Surrogate-model predictions

Task: estimate the surrogate HSE06 result for In occupying one B site immediately neighbouring the V_B defect in bulk hexagonal BN.
Answer: charge-neutral pair binding energy 3.28 eV

Q: What does ML-HSE06 give for interstitial F next to interstitial N in wurtzite GaN [P63mc]?
A: The binding energy of the complex formed via F_i(+1) + N_i(+1) → F_i–N_i(+2) is 1.69 eV.

Q: What does ML-estimated HSE06 give for Zn on Si's site next to interstitial Cr in beta-Si3N4 [P63/m]?
A: The pair binding energy for a Fermi level at the conduction band's bottom is -0.54 eV.

Task: estimate the ML-predicted HSE06 result for the Zn_Si substitutional defect next to the I_Ge substitutional defect in SiGe, ordered as zinc blende (the real alloy is random).
Answer: binding energy (positive if they attract) (I_Ge(+1) + Zn_Si(-2) → I_Ge–Zn_Si(-1)) 1.56 eV

Q: What does ML-predicted HSE06 give for S at a site normally held by O next to Mo on the Zn sublattice in wurtzite ZnO?
A: The binding energy (positive if they attract) (Fermi level at the valence band's top) is -0.27 eV.

Q: What does estimated HSE06 give for C on O's site next to interstitial F in β-Ga2O3?
A: The fixed-charge binding energy for C_O(+2) + F_i(-1) → C_O–F_i(+1) is 1.66 eV.

Q: What does estimated HSE06 give for K on Si's site next to Te on O's site in α-quartz SiO2?
A: The binding energy (positive if they attract) (K_Si(-2) + Te_O(0) → K_Si–Te_O(-2)) is 3.05 eV.

Q: What does ML-predicted HSE06 give for Zr occupying one W site paired with substitutional Zr on the W site at nearest-neighbour distance in tungstenite (WS2) [P63/mmc]?
A: The binding energy of the complex formed via Zr_W(-2) + Zr_W(-1) → Zr_W–Zr_W(-3) is -0.78 eV.